Estimates for ideal, clean interfaces

Compound; Theory; Remark; Result
CoSn2 (100) on top of Cs2PtCl6 (111); ML-estimated r2SCAN+rVV10; this method failed a lab check: work of separation; work of interfacial separation 0.3 J/m^2
FeRh (100) on top of Li2Te (110); ML-estimated r2SCAN+rVV10; this method failed a lab check: work of separation; work of interfacial separation 1.3 J/m^2
orthorhombic CsPbBr3 (010) on top of LaCuOSe (100); ML-estimated r2SCAN+rVV10; -; work of interfacial separation 0.7 J/m^2
CrB4 (001) on top of LiO (0001); ML-estimated r2SCAN+rVV10; this method failed a lab check: work of separation; work of interfacial separation 1 J/m^2
Pr2O2Te (103) on top of SrTiO3 (100); ML-estimated r2SCAN+rVV10; -; work of interfacial separation 1.4 J/m^2
Ti8Se3 (20-1) on top of Ca4As2O (001); ML-estimated r2SCAN+rVV10; this method failed a lab check: work of separation; work of interfacial separation 1.5 J/m^2
NdS (100) on top of Cu2S (101); ML-estimated r2SCAN+rVV10; this method failed a lab check: work of separation; work of interfacial separation 1.2 J/m^2
BeF2 (10-11) on top of AgBr (110); ML-estimated r2SCAN+rVV10; -; work of interfacial separation 0.4 J/m^2
Cu3Au(111) on B-ended MoB2(0001) (rhombohedral MoB2 structure); ML-estimated r2SCAN+rVV10; this method has passed no lab check, and failed one on pairs that react; work of separation (WoS) 2.9 J/m^2
Cmcm SrSn(010) on P63/mmc Ti2GaC(0001); ML-estimated r2SCAN+rVV10; -; work of interfacial separation 1.8 J/m^2
YOF (01-12) on top of PbSe (111); ML-estimated r2SCAN+rVV10; -; work of interfacial separation 0.3 J/m^2
Ac (111) on top of β-W (100); ML-estimated r2SCAN+rVV10; -; work of interfacial separation 3.4 J/m^2